Rough figures, taken from calculations and perturbed at random

Formula & Space group & Case & Method & Remark & Result \\
\hline
orthorhombic Si2N2O & - & first-neighbour pair formed by a vacancy on the N sublattice and the C-on-N substitution & approximate HSE06 & C_N–v_N can rearrange into a lower defect; v_N can rearrange into a lower defect & binding energy (positive if they attract) (C_N(-1) + v_N(-1) → C_N–v_N(-2)) -0.32 eV \\
monoclinic ZrO2 & - & Ge_Zr substitutional defect adjacent to a vacant O site & approximate HSE06 & - & +2/0 level relative to the VBM 2.67 eV \\
3C-SiC & - & interstitial Cr atoms in the +1 charge state, unpaired electrons: 5 & approximate HSE06 & - & migration barrier (in all three dimensions) 3.22 eV \\
Al2O3 & C2/m & diffusing Fe interstitials in the +3 charge state, θ-phase, unpaired electrons: 5 & approximate r2SCAN & - & migration barrier (along [0 1 0]) 0.49 eV \\